A fitted model's guesses for known or invented materials (not calculations).

| Formula | Functional | Remark | Hole barrier [eV] |
|---|---|---|---|
| NiB on O-terminated diamond(001) | ML-r2SCAN with HSE06 band edges | this method failed a lab check | 2.21 |